These calculated values have been blurred a little, so none is exact

According to approximate HSE06, a Si_Hf substitution next to titanium at a hafnium site in zircon-type HfSiO4 has a binding energy (positive if they attract) (between neutral defects) of 0.46 eV.

According to approximate HSE06, Te on the Si site next to Te in place of one Si atom in Si-I has a binding energy for E_F pinned at the conduction band's bottom of 1.2 eV.

At the approximate HSE06 level, a complex of substitutional Ga on the Hf sublattice and substitutional Y on the Hf sublattice in Hf0.5Zr0.5O2 in hafnia's polar orthorhombic form, with Hf and Zr in alternate (001) planes (remark: the host may rearrange around Ga_Hf–Y_Hf(+1); the host may rearrange around Ga_Hf(+1)) shows a reaction energy gain for Ga_Hf(+1) + Y_Hf(0) → Ga_Hf–Y_Hf(+1) of 0.58 eV.

At the approximate HSE06 level, the W-on-Hf substitution paired with the Si_Hf substitutional defect at nearest-neighbour distance in monoclinic HfO2 [P21/c] (remark: some electrons of Si_Hf–W_Hf(-3) may be the host's own; some electrons of Si_Hf(-2) may be the host's own) shows a binding energy (attraction positive) for Si_Hf(-2) + W_Hf(-1) → Si_Hf–W_Hf(-3) of -0.3 eV.

According to approximate HSE06, N on O's site next to N on O's site in MgO [Fm-3m] has a binding energy of the complex formed via N_O(+1) + N_O(+2) → N_O–N_O(+3) of 3.89 eV.

According to approximate HSE06, an empty Ga lattice site next to B occupying one Ga site in wurtzite GaN (remark: B_Ga–v_Ga can rearrange into a lower defect) has a binding energy of the pair in charge state +1 of 0.5 eV.

At the approximate HSE06 level, the La-on-Al substitution and the Ge_Al substitutional defect side by side in alpha-Al2O3 [R-3c] shows a stabilization energy of the pair in Ge_Al(+1) + La_Al(+2) → Ge_Al–La_Al(+3) of -0.34 eV.

At the approximate HSE06 level, the In-on-Cd substitution in the first coordination shell of a single Ag atom replacing Cd in zinc-blende CdTe shows a binding energy (positive if they attract) (Ag_Cd(-1) + In_Cd(+1) → Ag_Cd–In_Cd(0)) of 0.51 eV.

At the approximate HSE06 level, one Nb atom in place of a host Zr atom immediately neighbouring one F atom in place of a host O atom in monoclinic ZrO2 shows a binding energy, neutral complex from neutral partners of 1.08 eV.

At the approximate HSE06 level, Si replacing a Sb atom next to a H_i interstitial in zinc-blende GaSb shows a binding energy (attraction positive) for Si_Sb(-1) + H_i(+1) → Si_Sb–H_i(0) of 0.91 eV.

According to approximate HSE06, a vacant zinc site beside nitrogen on the oxygen site in crystalline InGaZnO4, with Ga and Zn ordered in rows (remark: the host may rearrange around N_O–v_Zn(0); N_O–v_Zn can rearrange into a lower defect; the host may rearrange around v_Zn(0)) has a binding energy of the neutral pair of 2.18 eV.

According to approximate HSE06, a complex of the Be vacancy and an O vacancy in wurtzite BeO [P63mc] has a binding energy (positive if they attract) (v_Be(-2) + v_O(0) → v_Be–v_O(-2)) of 0.75 eV.

At the approximate HSE06 level, substitutional Si on the C site immediately neighbouring substitutional Ti on the Si site in 4H-SiC [P63mc] shows a fixed-charge binding energy for Si_C(0) + Ti_Si(-1) → Si_C–Ti_Si(-1) of 0.68 eV.

At the approximate HSE06 level, a complex of the Sn_In substitutional defect and the H interstitial at nearest-neighbour separation in In0.5Ga0.5As, with In and Ga in alternate (001) planes (the real alloy is mostly random) shows a complex binding energy with E_F at mid-gap of -0.41 eV.

According to approximate HSE06, the N_B-O_N complex in bulk hexagonal BN has a pair binding energy at total charge 0 of 3.71 eV.

According to approximate HSE06, O on P's site next to a vacancy of P in zinc-blende GaP (remark: the host may rearrange around O_P–v_P(0); O_P–v_P can rearrange into a lower defect; v_P can rearrange into a lower defect) has a fixed-charge binding energy (q = 0) of 0.85 eV.

At the approximate HSE06 level, P at a Ge site paired with Si replacing a Ge atom in diamond-cubic Ge [Fd-3m] shows a binding energy with the Fermi level at mid-gap of -0.11 eV.

According to approximate HSE06, the B_Si-Zr_Si pair in low quartz (SiO2) (remark: the host may rearrange around B_Si–Zr_Si(+1)) has a binding energy with the Fermi level at the valence band's top of 0.72 eV.

At the approximate HSE06 level, a zinc atom occupying an aluminum site paired with a hydrogen atom at an interstitial site in wurtzite AlN [P63mc] shows a neutral complex dissociation energy of 4.22 eV.

According to approximate HSE06, C occupying one N site with Mg occupying one Si site as its nearest neighbour in beta-Si3N4 [P63/m] (remark: C_N–Mg_Si can rearrange into a lower defect) has an energy lowering upon pairing, C_N(-1) + Mg_Si(-2) → C_N–Mg_Si(-3) of -1.83 eV.

According to approximate HSE06, an interstitial H atom next to the O interstitial in cubic Y2O3 [Ia-3] has a binding energy when E_F lies at mid-gap of 0.52 eV.

According to approximate HSE06, a nearest-neighbor pair of a H interstitial and Zn replacing a Ga atom in zinc-blende GaAs [F-43m] has a binding energy (positive if they attract) (between neutral defects) of 2.21 eV.

At the approximate HSE06 level, a complex of a C_O substitution and a vacant O site in β-Ga2O3 (remark: the host may rearrange around C_O–v_O(+4); the host may rearrange around C_O(+2)) shows a binding energy (positive if they attract) (C_O(+2) + v_O(+2) → C_O–v_O(+4)) of -0.62 eV.

According to approximate HSE06, N on O's site next to N on O's site in anatase TiO2 (remark: N_O–N_O(+8) has rearranged away from the named sites; N_O–N_O(+8) may not be converged; a level of N_O–N_O may be missing) has a binding energy of the +8 complex of 0.4 eV.

At the approximate HSE06 level, a complex of a C_S substitution and a Mo vacancy in 2H-MoS2 [P63/mmc] (remark: C_S–v_Mo can rearrange into a lower defect) shows a binding energy (positive if they attract) (Fermi level at the valence band's top) of 2.43 eV.

According to approximate HSE06, the La_Ca-La_Ca complex in CaF2 [Fm-3m] (remark: the host may rearrange around La_Ca–La_Ca(-2); the host may rearrange around La_Ca(-1)) has a binding energy for La_Ca(-1) + La_Ca(-1) → La_Ca–La_Ca(-2) of 0.7 eV.

At the approximate HSE06 level, a H atom at an interstitial site beside an extra, interstitial C atom in C [Fd-3m] shows an energy gain upon C_i(0) + H_i(-1) → C_i–H_i(-1) of 3.84 eV.

At the approximate HSE06 level, a vacancy of Ge next to a vacancy of O in argutite (GeO2) (remark: v_Ge–v_O can rearrange into a lower defect; v_Ge(-4) may not be converged; v_Ge can rearrange into a lower defect) shows an association energy for v_Ge(-4) + v_O(+2) → v_Ge–v_O(-2) of 4.74 eV.

According to approximate HSE06, chlorine at an oxygen site paired with chlorine at an oxygen site in Cu2O [Pn-3m] (remark: the host may rearrange around Cl_O(-1)) has a binding energy (positive if they attract) (Cl_O(-1) + Cl_O(0) → Cl_O–Cl_O(-1)) of 1.71 eV.

At the approximate HSE06 level, the Hf_La-V_O complex in A-La2O3 (remark: a level of Hf_La(0) may be missing) shows a binding energy (positive if they attract) (between neutral defects) of 0.39 eV.

According to approximate HSE06, Mg on Al's site next to interstitial H in rhombohedral perovskite LaAlO3 has a binding energy (positive if they attract) (Mg_Al(0) + H_i(+1) → Mg_Al–H_i(+1)) of 0.36 eV.

At the approximate HSE06 level, the first-neighbour pair formed by the Na-on-Sn substitution and a single Na atom replacing Sn in alpha-SnO [P4/nmm] shows an energy released by the reaction Na_Sn(-1) + Na_Sn(-1) → Na_Sn–Na_Sn(-2) of -0.25 eV.